Estimates, from a fitted model

ML-estimated bandgap [eV]:
Bi5Sc3O12 is 3.1
ZnSiSb2 is 1.2
Ag2In2SeS3 is 1.8
PbS0.13Se0.87 is 0.22
ZnRb3H5 (I4/mcm) is 4.5
GePt2S6 is 1.4
LuKTe2 is 2.5
Sr2B4H2O9 is 6.4
CsP0.95Sb0.05ZnS4 is 3.4
In1.3Cu0.88Se2.12 is 1.0
scandium thiophosphate is 2.5
TeMo2Se2.8K0.2 is 0.9
EuDy1.96Y0.04O4 is 2.6
Zr1.86AgS3.85Se0.15 is 1.6
Si3Ge5Te9Se2 is 0.8
Cr2SrS4 is 1.4
Al4SrCaO8 is 6.6
CsTaGe0.1Te0.9O6 is 3.5
Hg2AgAlSe4 is 1.0
Ba3P2.85V0.15ClO10 is 3.5
LaTeAs2 is 0.48
Sr1.98Mn0.02SnSe3 is 1.6
Ba0.95Cr0.05Se is 2.8
Ba2Os2Se7 is 0.68